Approximate values from a learned model.

Formula & Symmetry & Case & Method & Remark & Result \\
\hline
MgSe₃ & P2₁/m & (100)-oriented surface, from the bulk band edges & ML-HSE06 & - & ionization potential 5.7 eV \\
MgCdGe₂As₄ & I4̄ & H in an interstitial position (Hᵢ) & an ML model of the study of a defect (r2SCAN+rVV10, against HSE06's band edges) & further charges may be stable & defect's formation energy in mid-gap, under the growth that favours it 1.5 eV \\
amorphous silicon tantalum aluminum oxide (Si₀.₆₂Ta₀.₂₇Al₀.₁₁O₂.₀₈) & - & - & an ML model of a learned potential & - & density 3.5 g/cm³ \\
BaCd gate on a-Al₂O₃ & - & - & ML-r2SCAN & a learned potential made the glass; this method failed a lab check & effective work function 3.3 eV \\
K₄TcO₅ & I4 & - & ML-GW (G0W0@r2SCAN) & - & estimated band gap 2.3 eV \\
LiZnFeF₆ & P321 & T/K = 300 & ML-r2SCAN+U & - & isotopically pure lattice thermal conductivity 2.8 W/(m K) \\
Al₃VO₇ & R3m & - & ML-r2SCAN & - & electronic permittivity 3.3 \\
In₀.₂₅Al₀.₀₆₂₅Ga₀.₆₈₇₅Sb/AlGaSb (Al fraction 0.0625), (001) orientation, at the in-plane lattice constant of GaSb & - & - & ML-HSE06 + spin-orbit coupling & this method failed a lab check & electron barrier from the first layer into the second 0.1 eV \\
titanium(IV) nitride & Pnma & (101)-oriented surface, from the bulk band edges & ML-HSE06 & - & ionization potential 5.7 eV \\
amorphous silicon gallium boron potassium oxide (Si₀.₆₄Ga₀.₂₁B₀.₀₉K₀.₀₆O₁.₇₆) & - & - & ML-r2SCAN+rVV10 & a learned potential made the glass & Young's modulus 53 GPa \\
Zr₂ZnC & Cmcm & (010)-oriented surface & ML-r2SCAN & - & work function 4.6 eV \\
LaScO₃/SrHfO₃, (001) orientation, at the in-plane lattice constant of AgTaO₃ & - & - & an ML model of a dielectric-dependent hybrid + spin-orbit coupling & this method failed a lab check & hole barrier from the first layer into the second 0.5 eV \\
Lu(SeO₃)F & P2₁/m & N on the O site (NO) & ML-r2SCAN with HSE06 band edges & further charges may be stable & transition level above valence band (0/-1) 2.4 eV \\
Y₂Sc₂Mn₂O & I4/mmm & - & ML-r2SCAN & - & bulk modulus 73 GPa \\
amorphous aluminum zinc silicon indium oxide (Al₀.₄₄Zn₀.₂₉Si₀.₁₄In₀.₁₃O₁.₄₂₅) & - & - & ML-r2SCAN & a learned potential made the glass & static dielectric constant 10 \\
P42/mnm RuO2(100) on R-3c LaAlO3(11-20) & - & - & ML-r2SCAN+rVV10 with HSE06 band edges & this method failed a lab check & electron barrier 2.8 eV \\